compound; method; remark; formation energy [eV/atom]
Mn10Si14S76 glass (at.%); ML-r²SCAN+D3; a learned potential made the glass; -0.39
Y0.45Si0.4Ta0.15O1.044N0.538 glass; ML-r²SCAN; a learned potential made the glass; -2.64
Ge29As27Se16S28 glass (at.%); ML-r²SCAN+D3; a learned potential made the glass; -0.10
amorphous Sb95Ta5 oxynitride with 32% N; ML-r²SCAN; a learned potential made the glass; -1.24
amorphous Si77Sc15La8 oxynitride with 35% N; ML-r²SCAN; a learned potential made the glass; -2.37
a-Si–Sr–Ta–O (29.8 at.% Si, 3.4 at.% Sr, 1 at.% Ta and 65.7 at.% O); ML-r²SCAN; a learned potential made the glass; -2.96
(TiO2)0.56(SiO2)0.311(MgO)0.093(Sc2O3)0.036 glass; ML-r²SCAN; a learned potential made the glass; -2.98
Si0.38La0.36Ti0.2Al0.06O1.236N0.369 glass; ML-r²SCAN; a learned potential made the glass; -2.83
Ge24As27Se8S41 glass (at.%); ML-r²SCAN+D3; a learned potential made the glass; -0.12
amorphous Si71La26Mg3 oxide; ML-r²SCAN; a learned potential made the glass; -3.13
amorphous Si59Al33Ti8 oxide; ML-r²SCAN; a learned potential made the glass; -2.98
Si19Se32S49 glass (at.%); ML-r²SCAN+D3; a learned potential made the glass; -0.28
Si9Sb9S82 glass (at.%); ML-r²SCAN+D3; a learned potential made the glass; -0.15
Si55Se45 glass (at.%); ML-r²SCAN+D3; a learned potential made the glass; -0.27
Si0.72Ti0.15Al0.13O1.383N0.368 glass; ML-r²SCAN; a learned potential made the glass; -2.50
(Al2O3)0.228(MgO)0.443(Ta2O5)0.114(SiO2)0.215 glass; ML-r²SCAN; a learned potential made the glass; -3.00
amorphous Si31Ga46Se23; ML-r²SCAN+D3; a learned potential made the glass; -0.32
(SiO2)0.74(TiO2)0.219(Y2O3)0.042 glass; ML-r²SCAN; a learned potential made the glass; -3.02
amorphous Sb51Sr37Ta12 oxide; ML-r²SCAN; a learned potential made the glass; -2.45
Mg0.51Si0.43Sc0.06O1.062N0.265 glass; ML-r²SCAN; a learned potential made the glass; -2.57
amorphous Al46As40Ti14 oxynitride with 12% N; ML-r²SCAN; a learned potential made the glass; -2.46
amorphous Mg56Sr30Al8Ti6 oxide; ML-r²SCAN; a learned potential made the glass; -2.91
Si22Se78 glass (at.%); ML-r²SCAN+D3; a learned potential made the glass; -0.23
amorphous As46Ga6Ge16Te20S12; ML-r²SCAN+D3; a learned potential made the glass; -0.01
Ge12S88 glass (at.%); ML-r²SCAN+D3; a learned potential made the glass; -0.06
Al0.69Si0.31O0.952N0.469 glass; ML-r²SCAN; a learned potential made the glass; -2.37
amorphous Y58As27La15 oxynitride with 33% N; ML-r²SCAN; a learned potential made the glass; -2.58
amorphous La66Ta28Sb6 oxide; ML-r²SCAN; a learned potential made the glass; -3.30
amorphous Si29S10Te30Sb31; ML-r²SCAN+D3; a learned potential made the glass; 0.00
amorphous S80Ti15Al5 oxide; ML-r²SCAN; a learned potential made the glass; -2.14
amorphous Sb64Al36 oxide; ML-r²SCAN; a learned potential made the glass; -2.21
amorphous As37Sb26Se21Te16; ML-r²SCAN+D3; a learned potential made the glass; 0.02